## NbTiHfAlO<sub>x</sub> glass (Nb:Ti:Hf:Al = 68:17:8:7)
ML-r²SCAN with HSE06's shift results
remark: a learned potential made the glass; this method failed a lab check
predicted Tauc-plot optical bandgap: 4.17 eV

## NiCo2O3 (Cc), (010) surface, from the bulk band edges
ML-HSE06 results
IP: 5.75 eV